Estimated by a model fitted to DFT

crystal & method & remark & work of separation [J/m²] \\
\hline
Fd-3m La2Zr2O7(110) on Fddd Sc2Se3(001) & estimated r2SCAN+rVV10 & - & 0.7 \\
Pd$_{3}$S(001) [Cmcm] on top of ZnSnF$_{6}$(01$\bar{1}$2) [R$\bar{3}$] & estimated r2SCAN+rVV10 & this method failed a lab check: work of separation & 0.5 \\
SrO$_{2}$(001) [I4/mmm] on top of ScN(100) [Fm$\bar{3}$m] & estimated r2SCAN+rVV10 & - & 0.7 \\
Co(0001) [P6$_{3}$/mmc] on top of CsS(010) [Immm] & estimated r2SCAN+rVV10 & this method failed a lab check: work of separation & 1 \\
Pm-3m RbAu(110) on P63/mmc SrIn2P2(10-10) & estimated r2SCAN+rVV10 & - & 0.5 \\
PtSb(10$\bar{1}$0) [P6$_{3}$/mmc] on top of La$_{2}$O$_{3}$(110) [Ia$\bar{3}$] & estimated r2SCAN+rVV10 & this method failed a lab check: work of separation & 1.1 \\
SrCO$_{3}$(001) [Pnma] on top of RbPrSe$_{2}$(10$\bar{1}$4) [R$\bar{3}$m] & estimated r2SCAN+rVV10 & - & 0.6 \\
Nb$_{2}$B$_{3}$(111) [Cmcm] on top of MgPd(111) [Pm$\bar{3}$m] & estimated r2SCAN+rVV10 & - & 2.9 \\
LiPd(10$\bar{1}$0) [P$\bar{6}$m2] on top of In$_{4}$Te$_{3}$(010) [Pnnm] & estimated r2SCAN+rVV10 & this method failed a lab check: work of separation & 1 \\
Pr(0001) [P6$_{3}$/mmc] on top of GaPO$_{4}$(0001) [P3$_{1}$21] & estimated r2SCAN+rVV10 & this method failed a lab check: work of separation & 2.9 \\
Ni(100) [Fm$\bar{3}$m] on top of AlB$_{2}$(0001) [P6/mmm] & estimated r2SCAN+rVV10 & - & 5.2 \\
Co(10$\bar{1}$1) [P6$_{3}$/mmc] on top of ThGe(100) [Fm$\bar{3}$m] & estimated r2SCAN+rVV10 & - & 3.1 \\
MgGeAs$_{2}$(110) [I$\bar{4}$2d] on top of SrCl$_{2}$(111) [Fm$\bar{3}$m] & estimated r2SCAN+rVV10 & - & 0.4 \\
TaN(11$\bar{2}$0) [P$\bar{6}$m2] on top of Mo$_{5}$Ge$_{3}$(110) [I4/mcm] & estimated r2SCAN+rVV10 & - & 3.7 \\
FeSn(20$\bar{2}$1) [P6/mmm] on top of HfO$_{2}$(010) [Pbca] & estimated r2SCAN+rVV10 & this method failed a lab check: work of separation & 1 \\
W(100) [Im$\bar{3}$m] on top of Zr$_{2}$InN(0001) [P6$_{3}$/mmc] & estimated r2SCAN+rVV10 & - & 4.6 \\
P-62m TaN(11-20) on P4/mmm Ba2Nb5O9(001) & estimated r2SCAN+rVV10 & - & 2 \\
MnPt(101) [P4/mmm] on top of Nb$_{2}$Se$_{3}$(10$\bar{1}$) [P2$_{1}$/m] & estimated r2SCAN+rVV10 & - & 1.2 \\
Pnma MgB4(100) on Fm-3m PbS(111) & estimated r2SCAN+rVV10 & - & 1 \\
Ga(111) [Cmce] on top of PdF$_{4}$(110) [Fdd2] & estimated r2SCAN+rVV10 & this method failed a lab check: work of separation & 4.2 \\
CuAl$_{2}$(101) [I4/mcm] on top of TiAl$_{3}$(001) [I4/mmm] & estimated r2SCAN+rVV10 & - & 3 \\
TiN(001)/ReB$_{2}$(10$\bar{1}$0) interface & estimated r2SCAN+rVV10 & this method has passed no lab check, and failed one on pairs that react & 2.5 \\
Cr(110) on W5Si3(101) (W5Si3 structure) & estimated r2SCAN+rVV10 & this method has passed no lab check, and failed one on pairs that react & 4 \\
WP$_{2}$(111) [Cmc2$_{1}$] on top of Si$_{3}$N$_{4}$(10$\bar{1}$0) [P6$_{3}$/m] & estimated r2SCAN+rVV10 & this method failed a lab check: work of separation & 2.2 \\
Pnma Ca2Si(011) on Fm-3m Cs2ZrCl6(110) & estimated r2SCAN+rVV10 & - & 0.7 \\
TaSi$_{2}$(0001) [P6$_{4}$22] on top of WSe$_{2}$(0001) [P6$_{3}$/mmc] & estimated r2SCAN+rVV10 & this method failed a lab check: work of separation & 0.6 \\
Ti(0001) [P6$_{3}$/mmc] on top of SrCaGe(100) [Pnma] & estimated r2SCAN+rVV10 & this method failed a lab check: work of separation & 1.5 \\
TaN(100) [Fm$\bar{3}$m] on top of Ti$_{3}$SiC$_{2}$(10$\bar{1}$2) [P6$_{3}$/mmc] & estimated r2SCAN+rVV10 & - & 3.3 \\
I4/mcm W5Si3(110) on P63/mmc Nb4AlC3(0001) & estimated r2SCAN+rVV10 & - & 4.6 \\
Ti$_{5}$Te$_{4}$(100) [I4/m] on top of CsICl$_{2}$(10$\bar{1}$1) [R$\bar{3}$m] & estimated r2SCAN+rVV10 & this method failed a lab check: work of separation & 1.6 \\
HfSi$_{2}$(010) [Cmcm] on top of Nb$_{5}$B$_{6}$(010) [Cmmm] & estimated r2SCAN+rVV10 & - & 4.5 \\
YB$_{4}$(001) [P4/mbm] on top of Nb$_{4}$N$_{5}$(001) [I4/m] & estimated r2SCAN+rVV10 & - & 2.8 \\